Machine-learning estimates, not calculations

ML-estimated hybrid DFT (HSE06) predicts that O on S's site next to interstitial Cr in 2H-MoS2 in P63/mmc has a binding energy (positive if they attract) (between neutral defects) of 0.2 eV.
ML-estimated DFT (r2SCAN) gives migration of the Sn(N)–V(N) pair in rock-salt zirconium nitride in Fm-3m a migration barrier of 3.98 eV.
ML-estimated hybrid DFT (HSE06) gives a P atom occupying an O lattice site neighboring a Nb atom occupying a Ga lattice site in beta-gallium oxide (remark: shallow levels aren't counted) a transition level below conduction band (+5/+3) of 2.83 eV.
ML-estimated DFT (r2SCAN) gives migration of the Ta(Si)–V(Si) pair in 4H-silicon carbide in P63mc (-2 charge state) a migration barrier of 3.32 eV.
estimated hybrid DFT (HSE06) predicts that a Cl atom occupying an As lattice site neighboring a C atom occupying an As lattice site in aluminum arsenide (remark: shallow levels aren't counted) has a transition level above valence band (0/-1) of 1.72 eV.
surrogate DFT (r2SCAN) predicts that migration of the Be(C)–V(C) pair in diamond-cubic carbon in Fd-3m (+2 charge state) has a migration barrier of 6.24 eV.
surrogate DFT (r2SCAN) gives Zr migration by the interstitial mechanism in GaAs in F-43m (zinc-blende, charge 0) a migration barrier of 1.63 eV.
ML-hybrid DFT (HSE06) gives an interstitial Ni atom neighboring a Fe atom occupying a Mg lattice site in magnesium oxide a binding energy (positive if they attract) (Fe_Mg(-1) + Ni_i(0) → Fe_Mg–Ni_i(-1)) of 0.73 eV.